Estimated by a model fitted to DFT

ML-r²SCAN+rVV10 predicts that GaAs(110) on top of Ba3As14(010) has a work of separation of 0.63 J/m².

ML-r²SCAN+rVV10 predicts that TaB2(10-11) on top of Cu3Au(111) has a work of separation of 2.71 J/m².